Learned estimates of DFT results for real and hypothetical materials (not first-principles results)

ML-r2SCAN run on Au2BiTb5 [I4/mcm] finished: bulk modulus = 66 GPa
ML-r2SCAN run on CeIr8 [R32] finished: bulk modulus = 300 GPa
ML-r2SCAN+rVV10 run on AuK5Sb2 [R-3m] finished: bulk modulus = 17 GPa
ML-r2SCAN run on CuS3Si2Ti3 [Pmmn] finished: bulk modulus = 126 GPa
ML-r2SCAN+rVV10 run on F2SeTe [I4/m] finished: bulk modulus = 24 GPa
ML-r2SCAN+rVV10 run on Si6H8CdN10Te2 [P21/c] finished: bulk modulus = 36 GPa
ML-r2SCAN+rVV10 run on Ge2ThW [Pnma] finished: bulk modulus = 146 GPa
ML-r2SCAN run on Sc6VIn2Ga3Co4 [I-42m] finished: bulk modulus = 95 GPa
ML-r2SCAN run on Ge2S5Sr2 [P2_1/c] finished: bulk modulus = 37 GPa
ML-r2SCAN run on Bi3InMg3S8 [R-3m] finished: bulk modulus = 59 GPa
ML-r2SCAN run on Ge2HoMn4 [Cmmm] finished: bulk modulus = 81 GPa
ML-r2SCAN run on NSbSr3 [Pc] finished: bulk modulus = 42 GPa
ML-r2SCAN run on Fe9Ir6Si40Tc5 [P4/mmm] finished: bulk modulus = 210 GPa
ML-r2SCAN+U run on Cu2(OH)3Cl [P21/m] finished: bulk modulus = 51 GPa
ML-r2SCAN run on Nb3Co20Cu6 [Fm-3m] finished: bulk modulus = 194 GPa
ML-r2SCAN run on Si2H12C14N3O [P-1] finished: bulk modulus = 14 GPa
ML-r2SCAN run on BiCdPSe [R3m] finished: bulk modulus = 53 GPa
ML-r2SCAN run on F6NpSn [Fm-3m] finished: bulk modulus = 60 GPa
ML-r2SCAN+rVV10 run on InS2SbSe [P3m1] finished: bulk modulus = 34 GPa
ML-r2SCAN run on BaAu2Ge [I-4m2] finished: bulk modulus = 59 GPa
ML-r2SCAN run on BTiW [C2/m] finished: bulk modulus = 257 GPa
ML-r2SCAN+rVV10 run on Rb2SnTe4 [P2_1/m] finished: bulk modulus = 14 GPa
ML-r2SCAN+U run on Cd4O4Os3Sn3Zn4 [P-6m2] finished: bulk modulus = 122 GPa
ML-r2SCAN+U run on Ca14CuHgO16 [Pmmm] finished: bulk modulus = 116 GPa